Surrogate-model predictions for known or invented materials (not first-principles results):

crystal; space group; system; method; estimated gap at face [eV]
zirconium oxide ZrO₂; P4₂/mnm, No. 136; (001) slab; ML-r2SCAN+rVV10; 3.86